Machine-learning estimates for known or invented materials (not simulated directly):

crystal  space group  system  theory  remark  result
Ni7CrO16  P2  -  ML-r2SCAN+U  -  effective mass (holes) 6.3 m₀
Na16Hg3Te8 (0001)  R-3m  -  ML-DFT (r2SCAN)  -  surface energy γ 0.18 J/m²
MnI2 in bilayer form  -  -  ML-r2SCAN+rVV10  this method failed a lab check  energy per unit area required to separate the layers 0.198 J/m²
Na2Cr2O7 (10-3)  P-1  from the bulk band edges  ML-DFT (r2SCAN)  -  IP 7.91 eV
Ba2YTaO6  P21/c  O vacancy  ML-DD-RSH-CAM  further charges may be stable  E(0/+) - E_VBM 5.20 eV
Lu2Te4O11  C2/c  (20-1) surface, from the bulk band edges  ML-hybrid DFT (HSE06)  -  IP 6.77 eV
W0.92Ga0.08OxNy glass (N/(N+O) = 0.65)  -  -  ML-r2SCAN+rVV10  a learned potential made the glass  Young's modulus of elasticity 120 GPa
junction between Ga0.5625Al0.4375N and Zn0.9375Hg0.0625O, strained to GaN (10−10)  -  -  ML-HSE06 + spin-orbit coupling  this method failed a lab check  band offset VBM(Al0.4375Ga0.5625N) − VBM(Hg0.0625Zn0.9375O) -0.37 eV
C32H40In28 glass (2.104 g/cm3)  -  -  ML-r2SCAN+rVV10  a learned potential made the glass  Young's modulus of elasticity 95 GPa
La4RhPtAu2  P2/m  -  ML-DFT (r2SCAN)  -  plasma frequency ω_p 3.79 eV
C14H16Sr2OW  P21  -  ML-r2SCAN+rVV10  -  electron band mass 6.1 m₀
Ba4HfTeSe5  Cmmm  -  ML-r2SCAN+rVV10  -  direction-averaged phonon thermal conductivity of the isotopically pure crystal at 300 K from the Boltzmann transport equation with r2SCAN 1.45 W m-1 K-1
Hf0.62Al0.16Y0.13W0.09O1.945 glass  -  -  ML-r2SCAN+rVV10  a learned potential made the glass  mass density 7.82 g/cm³
Al0.63Hf0.24Si0.09Zr0.04O1.685 glass  -  -  ML-r2SCAN+rVV10  a learned potential made the glass  mass density 5.04 g/cm³
La4BaTa3N8  R-3m  -  ML-DFT (r2SCAN)  -  ΔH_f -1.36 eV atom⁻¹
two-layer HfNBr (bulk space group 59)  -  -  ML-r2SCAN+rVV10  this method failed a lab check  energy per unit area required to separate the layers 0.254 J/m²
Ca solute in Cu at 750 K  -  -  ML-DFT (r2SCAN)  -  free energy of solute segregation to grain boundaries -1.34 eV
AuScS2  C2/c  -  ML-DFT (r2SCAN)  -  effective mass (holes) 0.56 m₀
monolayer arsenene in contact with TaC(100)  -  -  ML-r2SCAN+rVV10 with HSE06 band edges  this method failed a lab check  n-type Schottky barrier 0.29 eV
junction between In0.375Ga0.625As0.0625Sb0.9375 and In0.125Al0.75Ga0.125Sb, strained to InP (110)  -  -  ML-HSE06 + spin-orbit coupling  this method failed a lab check  band offset VBM(In0.375Ga0.625As0.0625Sb0.9375) − VBM(In0.125Al0.75Ga0.125Sb) 0.37 eV
Sn(100) on PtSi(011) (MnP structure)  -  -  ML-r2SCAN+rVV10  this method failed a lab check  reversible work per unit area to separate the interface into two free surfaces 1.50 J/m²
cubic PbSe(100)/tetragonal CuBSe2(110)  -  -  ML-r2SCAN+rVV10  this method failed a lab check  work per unit area to separate the interface into two free surfaces 0.31 J/m²
Mg3GeSb2P4  P212121  absolute temperature 300 K  ML-DFT (r2SCAN)  -  κ_L (isotopically pure) 6.2 W m-1 K-1
junction between Al0.5In0.5P and Al0.375Ga0.625As0.5Sb0.5, strained to InP (001)  -  -  ML-HSE06 + spin-orbit coupling  this method failed a lab check  band offset CBM(Al0.375Ga0.625As0.5Sb0.5) − CBM(In0.5Al0.5P) 0.26 eV